A fitted model's guesses for materials that may not exist (not simulated directly).

ML-r2SCAN with HSE06 band edges predicts that a Li atom occupying a Zn lattice site (Li$_\text{Zn}$) in ordered ZnSe$_{0.75}$S$_{0.25}$ (#215) (optimal growth conditions for forming the defect) (remark: further charges may be stable) has a formation energy with Fermi level in mid gap of -0.07 eV.
ML-r2SCAN with HSE06 band edges gives a K interstitial (K$_\text{i}$) in BaGaBO$_3$F$_2$ (#176) (optimal growth conditions for forming the defect) (remark: further charges may be stable) a formation energy with Fermi level in mid gap of 2.99 eV.
an ML model of the study of a defect (r2SCAN+rVV10, against HSE06's band edges) predicts that a Se atom occupying a S lattice site (Se$_\text{S}$) in AuYS$_2$ (#166) (remark: further charges may be stable) has a defect's formation energy in mid-gap, under the growth that favours it of 0.37 eV.
ML-r2SCAN with HSE06 band edges gives Cd on the Ge site (Cd_Ge) in Dy3CuGeSe7 (No. 173) (growth conditions most conducive to defect formation) (remark: further charges may be stable) a formation energy with Fermi level in mid gap of 1.69 eV.
an ML model of the study of a defect (r2SCAN, against HSE06's band edges) predicts that Ga on As's site in Cd2SnSiAs4 (I-4) (remark: further charges may be stable) has a defect's formation energy in mid-gap, under the growth that favours it of 1.78 eV.
ML-r2SCAN with HSE06 band edges gives Si on the Ti site (Si$_\text{Ti}$) in TiRa$_2$Si$_2$O$_8$ (#100) (optimal growth conditions for forming the defect) (remark: further charges may be stable) a formation energy with Fermi level in mid gap of 1.04 eV.
ML-r2SCAN with HSE06 band edges gives an O self-interstitial (O$_\text{i}$) in Ba$_2$TeO$_5$ (#62) (optimal growth conditions for forming the defect) (remark: further charges may be stable) a formation energy with Fermi level in mid gap of 2.19 eV.
ML-r2SCAN with HSE06 band edges gives a C atom occupying a N lattice site (C$_\text{N}$) in HfBaN$_2$ (#129) (optimal growth conditions for forming the defect) (remark: further charges may be stable) a formation energy with Fermi level in mid gap of 1.67 eV.
ML-r2SCAN with HSE06 band edges gives a F atom occupying an O lattice site (F$_\text{O}$) in In$_7$GeIrO$_8$ (#216) (optimal growth conditions for forming the defect) (remark: further charges may be stable) a formation energy with Fermi level in mid gap of -0.55 eV.
ML-r2SCAN+rVV10 with HSE06 band edges predicts that a substitutional Se dopant (Se$_\text{P}$) in P (#2) (optimal growth conditions for forming the defect) (remark: further charges may be stable) has a formation energy with Fermi level in mid gap of 0.82 eV.
ML-r2SCAN+rVV10 with HSE06 band edges gives the Si vacancy (V$_\text{Si}$) in ZnSiS$_3$ (#20) (optimal growth conditions for forming the defect) (remark: further charges may be stable) a formation energy with Fermi level in mid gap of 2.30 eV.
ML-r2SCAN with HSE06 band edges predicts that a Cu atom occupying an O lattice site (Cu$_\text{O}$) in Be$_3$Ac$_4$O$_9$ (#39) (optimal growth conditions for forming the defect) (remark: further charges may be stable) has a formation energy with Fermi level in mid gap of 2.08 eV.
ML-r2SCAN+rVV10 with HSE06 band edges predicts that a C atom occupying a S lattice site (C$_\text{S}$) in ordered Hg$_{0.5}$Cd$_{0.5}$S (#31) (optimal growth conditions for forming the defect) (remark: further charges may be stable) has a formation energy with Fermi level in mid gap of 4.66 eV.
ML-r2SCAN with HSE06 band edges gives a Mg atom occupying a Cu lattice site (Mg$_\text{Cu}$) in ScCuSrSe$_2$S (#63) (optimal growth conditions for forming the defect) (remark: further charges may be stable) a formation energy with Fermi level in mid gap of 0.80 eV.
ML-r2SCAN with HSE06 band edges gives a Cl atom occupying an O lattice site (Cl$_\text{O}$) in SnHf$_3$Sr$_4$O$_{12}$ (#2) (optimal growth conditions for forming the defect) (remark: further charges may be stable) a formation energy with Fermi level in mid gap of 2.13 eV.
ML-r2SCAN+rVV10 with HSE06 band edges predicts that S on the Mg site (S$_\text{Mg}$) in AlMg$_2$LiS$_4$ (#121) (optimal growth conditions for forming the defect) (remark: further charges may be stable) has a formation energy with Fermi level in mid gap of 2.00 eV.